Compound  Space group  Case  Functional  Remark  Result
strontium indium phosphide (Sr4InP)  P4/mmm  -  ML-DFT (r2SCAN)  -  plasma frequency 1.49 eV
magnesium cobalt oxide (MgCo4O8)  C2  -  ML-TASK  -  estimated band gap 0.66 eV
a-Lu0.35Ba0.24Si0.41  -  -  ML-DFT (r2SCAN)  a learned potential made the glass  static dielectric constant 16.0
Y2Zn intermetallic  I4/mcm  (100)-oriented surface  ML-DFT (r2SCAN)  -  surface energy 1.15 J/m²